compound  theory  remark  conduction band offset ΔE<sub>c</sub> (positive if lower in the first layer) [eV]
Ba<sub>0.5</sub>Ca<sub>0.5</sub>Zr<sub>0.5</sub>Hf<sub>0.5</sub>O<sub>3</sub>/PbTiO<sub>3</sub>, pseudomorphic on PbZrO<sub>3</sub>(001)  an ML model of a dielectric-dependent hybrid + SOC  this method failed a lab check  -2.1
KTaO<sub>3</sub>/Ba<sub>0.5</sub>Sr<sub>0.5</sub>Zr<sub>0.25</sub>Ti<sub>0.75</sub>O<sub>3</sub>, pseudomorphic on PbSnO<sub>3</sub>(001)  an ML model of a dielectric-dependent hybrid + SOC  this method failed a lab check  -0.1
Ca<sub>0.5</sub>Sr<sub>0.5</sub>TiO<sub>3</sub>/SrTi<sub>0.75</sub>Sn<sub>0.25</sub>O<sub>3</sub>, pseudomorphic on BiLuO<sub>3</sub>(001)  an ML model of a dielectric-dependent hybrid + SOC  this method failed a lab check  0.0
NaSbO<sub>3</sub>/LaAlO<sub>3</sub>, pseudomorphic on SrTiO<sub>3</sub>(001)  an ML model of a dielectric-dependent hybrid + SOC  this method failed a lab check  2.8
PbZrO<sub>3</sub>/LaSc<sub>0.75</sub>Al<sub>0.25</sub>O<sub>3</sub>, pseudomorphic on LaScO<sub>3</sub>(001)  an ML model of a dielectric-dependent hybrid + SOC  this method failed a lab check  2.0
β-In<sub>0.5</sub>Al<sub>1.5</sub>O<sub>3</sub>/β-Al<sub>1.25</sub>In<sub>0.5</sub>Ga<sub>0.25</sub>O<sub>3</sub>, pseudomorphic on β-AlGaO<sub>3</sub>(010)  an ML model of a dielectric-dependent hybrid + SOC  this method failed a lab check  -0.5
NaSb<sub>0.5</sub>Ta<sub>0.5</sub>O<sub>3</sub>/BiGaO<sub>3</sub>, pseudomorphic on NdScO<sub>3</sub>(001)  an ML model of a dielectric-dependent hybrid + SOC  this method failed a lab check  -0.4
PbTiO<sub>3</sub>/Pb<sub>0.5</sub>Ba<sub>0.5</sub>TiO<sub>3</sub>, pseudomorphic on SrTiO<sub>3</sub>(001)  an ML model of a dielectric-dependent hybrid + SOC  this method failed a lab check  -0.1
BiGa<sub>0.25</sub>Al<sub>0.75</sub>O<sub>3</sub>/NaSb<sub>0.5</sub>Ta<sub>0.5</sub>O<sub>3</sub>, pseudomorphic on Ba<sub>0.5</sub>Ca<sub>0.5</sub>HfO<sub>3</sub>(001)  an ML model of a dielectric-dependent hybrid + SOC  this method failed a lab check  0.8
YInO<sub>3</sub>/NaTaO<sub>3</sub>, pseudomorphic on K<sub>0.5</sub>Ag<sub>0.5</sub>TaO<sub>3</sub>(001)  an ML model of a dielectric-dependent hybrid + SOC  this method failed a lab check  -1.0
LaAl0.5Sc0.5O3/KNbO3 on LaGaO3(001)  an ML model of a dielectric-dependent hybrid + SOC  this method failed a lab check  -3.5
PbHfO<sub>3</sub>/SrTiO<sub>3</sub>, pseudomorphic on SrHfO<sub>3</sub>(001)  an ML model of a dielectric-dependent hybrid + SOC  this method failed a lab check  -0.7